Neural-network predictions for known or invented materials (not first-principles results).

| Compound | Symmetry | Method | Conduction-band effective mass [m₀] |
|---|---|---|---|
| BiGaSb2O8 | C2/c, No. 15 | ML-DFT (r2SCAN) | 0.61 |